ML estimates for known or invented materials.

compound  space group  functional  cohesive energy [eV/atom]
rock-salt ZrP  -  ML-r²SCAN+rVV10  6.30
Mg4ZnP  P4/mmm  ML-DFT (r2SCAN)  2.22